V5Si3 on CdS(0001) / ML-DFT-r2SCAN / interfacial energy γ: 0.85 J m⁻²
Pr2Co14Al3(0001) slab (R-3m) / ML-RPBE / adsorption energy of CH3 calculated with the RPBE functional: 0.47 eV
Rb2Al4Br3N9 (P-1) / ML-r2SCAN+rVV10 / shear modulus μ: 23.8 GPa
Ba2Ca(BO3)2 (C2/m), substitutional silicon impurity at the boron site (Si_{B}) / ML-r2SCAN with HSE06 band edges (remark: further charges may be stable) / trap level Et − Ev (0/1-): 3.88 eV
Mg(0001) on InTaO4(−111) / ML-r2SCAN+rVV10 with HSE06 band edges / n-type barrier height: 1.16 eV
melt-quenched amorphous (SiO2)0.712(Y2O3)0.227(SrO)0.061 / an ML model of a learned potential / ρ: 3.52 g/cc
cubic SrTe(100)/tetragonal Ga2AsP(112) [zincblende (110)] / ML-r2SCAN+rVV10 (remark: this method failed a lab check) / ideal work of separation (W_sep): 0.35 J m⁻²
Sr2CaFeTc2Ge5(201) slab (Cmmm) / ML-RPBE / E_ads(O) from RPBE: -0.95 eV
RbKSe (Pnma), at 300 K / ML-r2SCAN+rVV10 / lattice thermal conductivity κ_pure of isotopically pure material: 0.90 W/(m·K)
Ba2GaHP4O14(101) slab (P-1) / ML-DFT-r2SCAN / surface energy: 0.56 J m⁻²
As2ScMgO (P4/mmm) / ML-DFT-r2SCAN / predicted band gap Eg: 0.00 eV
Hf2Si/diamond(100) interface / ML-DFT-r2SCAN / interfacial energy γ: 3.58 J m⁻²
PdCu2Tl3 (P-3m1), neutral Cu vacancy, Cu-rich / ML-r2SCAN+rVV10 / ΔEf: -0.09 eV
LiCrV4O12 (C2/c) / ML-r2SCAN+U and HSE06 / clamped-ion dielectric permittivity ε(∞): 4.23
monoclinic MoTe2(001)/hexagonal Li3P(0001) Schottky contact, lattice match 2 / ML-r2SCAN+rVV10 with HSE06 band edges (remark: this method failed a lab check) / n-type barrier height: 0.98 eV
BiInTe (C2/m), at 300 K / ML-r2SCAN+rVV10 / lattice thermal conductivity κ_pure of isotopically pure material: 2.29 W/(m·K)